Surrogate-model predictions

Task: estimate the estimated HSE06 result for the Fe_Hf substitutional defect immediately neighbouring one O atom in an interstitial position in monoclinic HfO2 [P21/c] (remark: shallow levels aren't counted).
Answer: -3/-4 thermodynamic level below the CBM 1.87 eV

Task: estimate the ML-predicted HSE06 result for a nearest-neighbor pair of a F_O substitution and an As_O substitution in wurtzite ZnO [P63mc] (remark: shallow levels aren't counted).
Answer: +1/0 thermodynamic level below the CBM 1.36 eV

Q: What does ML-HSE06 give for one H atom in an interstitial position with one Ti atom in place of a host Si atom as its nearest neighbour in sinoite (Si2N2O) (remark: shallow levels aren't counted)?
A: The distance of the -2/-3 level below the conduction band is 0.09 eV.

Task: estimate the ML-estimated HSE06 result for a complex of nickel on the magnesium site and a fluorine interstitial in B1 MgO (remark: shallow levels aren't counted).
Answer: charge transition level (-2/-3) below the conduction band minimum 0.11 eV

Q: What does ML-HSE06 give for a single Lu atom replacing Ca in the first coordination shell of Sr substituting for Ca in fluorite CaF2 (remark: shallow levels aren't counted)?
A: The distance of the +2/+1 level below the conduction band is 9.06 eV.

Task: estimate the ML-HSE06 result for a Ge_Si substitution paired with interstitial Cu in hafnon, HfSiO4 (remark: shallow levels aren't counted).
Answer: transition level below conduction band (+1/-1) 2.18 eV